Estimates for ideal, clean interfaces

With ML-predicted r2SCAN+rVV10, we obtain for Ta2Ni(101) (I4/mcm) with a TaN(100) (Fm-3m) overlayer an ideal work of separation of 4.19 J/m2.

Calculations on RbLuSe2(10-14) (R-3m) with a CsN3(110) (I4/mcm) overlayer with ML-predicted r2SCAN+rVV10 yield an ideal work of separation of 0.19 J/m2.

Calculations on Li(110) on HfC(001) (rock salt structure) with ML-predicted r2SCAN+rVV10 (remark: this method has passed no lab check, and failed one on pairs that react) yield an ideal work of separation of 1.75 J/m2.

Calculations on K(110)/NiSi(210) (MnP type) with ML-predicted r2SCAN+rVV10 (remark: this method has passed no lab check, and failed one on pairs that react) yield an ideal work of separation of 1.45 J/m2.